- crystalline Ti3TaC4/amorphous Al2O3: ML-DFT (r2SCAN) (remark: a learned potential made the glass) unrelaxed W_sep 1.11 J m-2
- crystalline NiSi/amorphous HfO2: ML-DFT (r2SCAN) (remark: a learned potential made the glass) unrelaxed W_sep 1.61 J m-2
- Ta3Sc/amorphous SiO2: ML-DFT (r2SCAN) (remark: a learned potential made the glass) unrelaxed W_sep 3.25 J m-2
- TiN/amorphous Al2O3, interfacial oxygen 7 nm⁻²: ML-DFT (r2SCAN) (remark: a learned potential made the glass) unrelaxed W_sep 4.31 J m-2
- NiSc/amorphous ZrO2: ML-DFT (r2SCAN) (remark: a learned potential made the glass) unrelaxed W_sep 3.89 J m-2
- CdLu/amorphous HfO2, interfacial oxygen 2 nm⁻²: ML-DFT (r2SCAN) (remark: a learned potential made the glass) unrelaxed W_sep 3.78 J m-2
- largely disordered PbRu on amorphous Al2O3: ML-DFT (r2SCAN) (remark: a learned potential made the glass) unrelaxed W_sep 0.39 J m-2
- TiSi3/amorphous HfSiO4, interfacial oxygen 7 nm⁻²: ML-DFT (r2SCAN) (remark: a learned potential made the glass) unrelaxed W_sep 1.82 J m-2